Estimates for ideal, clean interfaces

Crystal & Method & Remark & Work of interfacial separation [J m-2] \\
\hline
hexagonal SrAg5(0001)/hexagonal Hf(0001) interface & surrogate r²SCAN+rVV10 & - & 3.14 \\
P63/mmc AuSn(10-10) on P-3m1 BaMg2P2(10-11) & surrogate r²SCAN+rVV10 & this method failed a lab check: work of separation & 0.87 \\
I4/mmm In(101) on P63/mmc Ti3Al(0001) & surrogate r²SCAN+rVV10 & - & 2.53 \\
hexagonal TaGe2(10-11)/cubic K2Se(111) interface & surrogate r²SCAN+rVV10 & this method failed a lab check: work of separation & 0.5 \\
Fm-3m ScAs(100) on Fm-3m ErSb(100) & surrogate r²SCAN+rVV10 & - & 0.87 \\
orthorhombic KAs(001)/cubic Ge(100) interface & surrogate r²SCAN+rVV10 & - & 0.72 \\
Fm-3m Rh(111) on P63/mcm Hf5Ge3(0001) & surrogate r²SCAN+rVV10 & - & 4.52 \\
cubic Na(111)/cubic LaSn3(111) interface & surrogate r²SCAN+rVV10 & - & 0.84 \\
cubic V(110)/orthorhombic Sr3As4(010) interface & surrogate r²SCAN+rVV10 & this method failed a lab check: work of separation & 2.75 \\
tetragonal Sr3Ti2O7(001)/tetragonal SrO2(001) interface & surrogate r²SCAN+rVV10 & - & 0.55 \\
hexagonal YSi2(11-20)/cubic NiSi2(110) interface & surrogate r²SCAN+rVV10 & - & 1.46 \\
tetragonal V3B2(100)/tetragonal ZnGeAs2(110) interface & surrogate r²SCAN+rVV10 & this method failed a lab check: work of separation & 2.67 \\